compound  functional  interface energy [J/m²]
GaAs(110)–HfPd3 interface  ML-DFT (r2SCAN)  1.15
CdSe(0001)–ScIr2 interface  ML-DFT (r2SCAN)  0.02
Si(100)–LaGa2 interface  ML-DFT (r2SCAN)  0.61
4H-SiC(0001)–BaGe interface  ML-DFT (r2SCAN)  1.91
InGaAs2(001)–Pt5Ga3 interface  ML-DFT (r2SCAN)  0.64
Si(111)–HfAl3 interface  ML-DFT (r2SCAN)  1.10
Ga2AsSb(110)–ZrNi interface  ML-DFT (r2SCAN)  -0.03
diamond(111)–VP interface  ML-DFT (r2SCAN)  3.50
H-terminated diamond(110)–AuGa2 interface  ML-DFT (r2SCAN)  -0.20
GaN(0001)–NbSi2 interface  ML-DFT (r2SCAN)  1.78
H-terminated diamond(110)–RhGa interface  ML-DFT (r2SCAN)  0.34
ZnO(000-1)–TiAl2 interface  ML-DFT (r2SCAN)  -3.04
AlN(000-1)–CuAl2 interface  ML-DFT (r2SCAN)  1.53
ScSb on InAs(001)  ML-DFT (r2SCAN)  0.03
InAlAs2(001)–Ti5Sn3 interface  ML-DFT (r2SCAN)  -0.02
RhBi on diamond(001)  ML-DFT (r2SCAN)  4.39